A fitted model's guesses (not first-principles results):

With ML-DFT (r2SCAN), we obtain for Sn$_{14}$BSbRh$_{38}$ [Pnnm, orthorhombic] a luminous transmittance T$_{lum}$ for a 10 nm thin film of 18.3 %.
Calculations on Mn2Fe3Rh3 [I4mm] with ML-DFT (r2SCAN) yield a luminous transmittance T$_{lum}$ for a 10 nm thin film of 16.7 %.
With ML-DFT (r2SCAN), we obtain for MgPt$_{3}$F$_{2}$ [Pbam, orthorhombic] a luminous transmittance T$_{lum}$ for a 10 nm thin film of 31.7 %.
Calculations on Sc2Au3As2 [C2/m] with ML-DFT (r2SCAN) yield a luminous transmittance T$_{lum}$ for a 10 nm thin film of 21.4 %.
With ML-DFT (r2SCAN), we obtain for Mg$_{3}$Cu$_{6}$Ni$_{7}$Te$_{6}$Pd$_{27}$ [Pmm2, orthorhombic] a luminous transmittance T$_{lum}$ for a 10 nm thin film of 25.4 %.
With ML-DFT (r2SCAN), we obtain for ordered Al$_{0.5}$In$_{0.5}$Pd$_{3}$ [P4/mmm, tetragonal] a luminous transmittance T$_{lum}$ for a 10 nm thin film of 16.2 %.
Calculations on Sr$_{2}$NiIr$_{3}$P$_{4}$ [P-4m2, tetragonal] with ML-DFT (r2SCAN) yield a luminous transmittance T$_{lum}$ for a 10 nm thin film of 43.6 %.
With ML-DFT (r2SCAN), we obtain for YIrPdTi$_{2}$ [P4/nmm, tetragonal] a luminous transmittance T$_{lum}$ for a 10 nm thin film of 28.7 %.
Calculations on TaNbSe [P4/nmm, tetragonal] with ML-r²SCAN+rVV10 yield a luminous transmittance T$_{lum}$ for a 10 nm thin film of 29.4 %.
Calculations on Hf$_{3}$ScCoSi$_{3}$C$_{4}$ [P4mm, tetragonal] with ML-DFT (r2SCAN) yield a luminous transmittance T$_{lum}$ for a 10 nm thin film of 32.5 %.
Calculations on Mg$_{2}$Zr$_{2}$CuAgZn$_{2}$ [P-4m2, tetragonal] with ML-DFT (r2SCAN) yield a luminous transmittance T$_{lum}$ for a 10 nm thin film of 30.9 %.
Calculations on Ta2VB2 [P4/mbm] with ML-DFT (r2SCAN) yield a luminous transmittance T$_{lum}$ for a 10 nm thin film of 22.3 %.
Calculations on La$_{4}$BiSe$_{3}$ [Pmmm, orthorhombic] with ML-r²SCAN+rVV10 yield a luminous transmittance T$_{lum}$ for a 10 nm thin film of 61.0 %.
With ML-DFT (r2SCAN), we obtain for Mg$_{2}$Ir$_{3}$ZnAl$_{4}$ [P6$_{3}$/mmc, hexagonal] a luminous transmittance T$_{lum}$ for a 10 nm thin film of 27.1 %.
With ML-DFT (r2SCAN), we obtain for La$_{5}$Cu$_{4}$Zn [P4/mmm, tetragonal] a luminous transmittance T$_{lum}$ for a 10 nm thin film of 28.0 %.
Calculations on Ru$_{4}$RhPd [C2/m, monoclinic] with ML-DFT (r2SCAN) yield a luminous transmittance T$_{lum}$ for a 10 nm thin film of 8.30 %.